ML-r²SCAN shifted to the HSE06 gap gives K2TlPO4 (P21, monoclinic) an ideal PCE at 0.5 μm absorber thickness (direct transitions only) of 0.0 %.
ML-r²SCAN+U shifted to the HSE06 gap predicts that Pm4CdS3O12 (P-1) has an ideal PCE at 0.5 μm absorber thickness (direct transitions only) of 0.1 %.
ML-r²SCAN shifted to the HSE06 gap predicts that RhZn2O2N (Cmc21, orthorhombic) has an ideal PCE at 0.5 μm absorber thickness (direct transitions only) of 19.7 %.
ML-r²SCAN+U shifted to the HSE06 gap predicts that RuP3O9 (Cc, monoclinic) has an ideal PCE at 0.5 μm absorber thickness (direct transitions only) of 4.8 %.
ML-r²SCAN shifted to the HSE06 gap gives RhLiCs2Cl6 (R3, rhombohedral) an ideal PCE at 0.5 μm absorber thickness (direct transitions only) of 0.9 %.
ML-r²SCAN shifted to the HSE06 gap predicts that Mg3Pr3Na3BaO10 (I41/amd, tetragonal) has an ideal PCE at 0.5 μm absorber thickness (direct transitions only) of 0.0 %.
ML-r²SCAN shifted to the HSE06 gap predicts that BaCd2As2O8 (R-3, rhombohedral) has an ideal PCE at 0.5 μm absorber thickness (direct transitions only) of 0.0 %.
ML-r²SCAN shifted to the HSE06 gap gives MoScBiO6 (P-31c, trigonal) an ideal PCE at 0.5 μm absorber thickness (direct transitions only) of 9.8 %.